Machine-learning estimates, not calculations

Task: estimate the ML-HSE06 result for the Sn_B-Li_i complex in cubic BAs (remark: shallow levels aren't counted).
Answer: charge transition level (+2/0) below the conduction band minimum 0.22 eV

Q: What does ML-HSE06 give for a Mg atom occupying a Ce site paired with O at a Ce site in ceria (CeO2) (space group Fm-3m) (remark: shallow levels aren't counted)?
A: The -2/-4 transition level relative to the CBM (downward) is 0.72 eV.

Task: estimate the surrogate HSE06 result for yttrium in place of one gallium atom beside substitutional rhenium on the gallium sublattice in monoclinic Ga2O3 (remark: shallow levels aren't counted).
Answer: depth of the +2/+1 level below the CBM 1.7 eV

Task: estimate the ML-predicted HSE06 result for C on Ge's site next to interstitial Cr in diamond-cubic Ge (remark: shallow levels aren't counted).
Answer: CBM-referenced depth of ε(+1/0) 0.26 eV

Task: estimate the ML-predicted HSE06 result for N substituting for Si and Sn on the Si sublattice on neighbouring sites in 4H-SiC (remark: shallow levels aren't counted).
Answer: ε(+1/0) measured down from the conduction band edge 1.21 eV

Task: estimate the estimated HSE06 result for a complex of Ti replacing a Hf atom and Zn substituting for Si in zircon-type HfSiO4 (remark: shallow levels aren't counted).
Answer: transition level below conduction band (-2/-3) 2.48 eV

Task: estimate the estimated HSE06 result for the Cu_Zn-Cu_i pair in wurtzite ZnO (remark: shallow levels aren't counted).
Answer: E_C − ε(+2/+1) 1.57 eV

Task: estimate the surrogate HSE06 result for the Ta_Al-Be_i complex in wurtzite AlN (remark: shallow levels aren't counted).
Answer: energy of the +1/0 transition below the conduction band bottom 1.34 eV

Task: estimate the ML-estimated HSE06 result for As on the Hf site next to S replacing an O atom in monoclinic HfO2 (remark: shallow levels aren't counted).
Answer: energy of the +1/-1 transition below the conduction band bottom 2.21 eV

Task: estimate the surrogate HSE06 result for substitutional Y on the In site next to Sr occupying one Zn site in crystalline InGaZnO4, with Ga and Zn ordered in rows (remark: shallow levels aren't counted).
Answer: E_C − ε(+1/0) 2.78 eV

Q: What does ML-estimated HSE06 give for Si on Sn's site next to Sn on O's site in cassiterite (SnO2) (remark: shallow levels aren't counted)?
A: The transition level below conduction band (+2/0) is 0.53 eV.

Task: estimate the estimated HSE06 result for one Pt atom in place of a host Si atom and La on the Si sublattice on neighbouring sites in silicon (remark: shallow levels aren't counted).
Answer: charge transition level (+1/0) below the conduction band minimum 0.54 eV